All results below come from a machine-learned surrogate that estimates what the named method would give; none is a calculation or measurement. Some random noise has been added.

This section concerns an overlayer of CoAl(110) on C54-type TiSi2(111) with 3.3e14 B atoms per square centimetre at the buried interface (remark: not checked against measurements), whose work of separation (relaxed separated slabs minus the joined interface, per unit area, with the impurity on its preferred side) in ML-predicted r2SCAN is about 2.7 J/m2.
The value we adopt for the ML-predicted r2SCAN best-site segregation energy of the As_Si substitutional defect at the boundary between Si(111) and a film of Rh2Sn (remark: an idealized interface) is -1.1 eV.
For the AgMg(110)-on-ilmenite-type ZnTiO3(0001) interface carrying S at a coverage of 0.83 ML (remark: this method failed a lab check: a work of adhesion's change between two substrates), ML-predicted r2SCAN+rVV10 gives the relaxed separation work (lower of the values for leaving the impurity on the film or on the substrate) as 0.70 J/m2.
For interstitial B and a single Zr interstitial side by side in germanium, the ML-predicted HSE06 binding energy (drop in energy from two distant neutral defects to one neutral pair) is about 1.9 eV.
The binding energy that ML-predicted HSE06 assigns to zinc-blende GaAs with substitutional Ca on the Ga site sitting right next to Si substituting for As (remark: all defects neutral) is about 0.0 eV.
For RuAl(110) in contact with ζ-Fe2N-type W2C(111) across an interface containing an amount of Zr equivalent to 0.38 ML (remark: not checked against measurements), the interfacial work of separation expected from ML-predicted r2SCAN is 3.19 J/m².
For substitutional Si on the Ge site as a nearest neighbour of Sb at a site normally held by Ge in germanium, the ML-predicted HSE06 pair binding energy (energy of the isolated neutral defects minus that of the neutral pair) is 0.1 eV.
Density functional theory with ML-predicted r2SCAN puts the segregation energy per dopant atom for Mo at an interstitial site in the interfacial region of amorphous Sc0.6La0.4O1.5/Si(001) (remark: an idealized interface; a learned potential made the glass) at about -0.05 eV.
Turning to a single Al interstitial at the interface between amorphous Al0.8Y0.2O1.5 and Ge(001) (remark: an idealized interface; a learned potential made the glass), the ML-predicted r2SCAN segregation energy (best interface site versus semiconductor bulk, negative values favour pile-up) amounts to -4.56 eV.
We report the ML-predicted HSE06 defect-pair binding energy (all species neutral, positive for attraction) for the nearest-neighbour configuration of an extra Pt atom between lattice sites and the Na interstitial in Ge as about 1.3 eV.
This section concerns the first-neighbour pair formed by Ni occupying one In site and one Si atom in place of a host In atom in In2O3 (Ia-3), whose binding energy (energy released when two neutral defects form a neutral pair) in ML-predicted HSE06 is 0.0 eV.
Note on H at an interstitial site next to Li at an interstitial site in BN (F-43m): pair stabilization energy (energy saved by combining two neutral defects into a neutral complex) with ML-predicted HSE06 is 1.9 eV.
Evaluating the neutral-pair binding energy (positive when the pair is more stable than its separate neutral parts) for the 1NN complex of the Cu_Si substitutional defect with Cr at an interstitial site in SiGe (F-43m) with ML-predicted HSE06 gives 1.7 eV.
